Approximate values from a learned model for possibly hypothetical materials (not simulated directly):

ML-r²SCAN+rVV10 predicts that Zr₂Se(100) grown on SrMgF₄(112) (I4₁/a) (remark: this method failed a lab check) has a separation work of 0.87 J m⁻².
ML-r²SCAN+rVV10 predicts that Fm-3m MgO(100) on R-3m Ba2NF(10-14) (remark: this method failed a lab check) has a separation work of 0.78 J m⁻².
ML-r²SCAN+rVV10 gives P42/mnm MgF2(110) on R-3m Ba2NF(01-12), fit 2 (remark: this method failed a lab check) a separation work of 0.53 J m⁻².
ML-r²SCAN+rVV10 predicts that In₄Sn₃O₁₂(001) grown on hexagonal Si₃N₄(112̄0) (remark: this method failed a lab check) has a separation work of 2.82 J m⁻².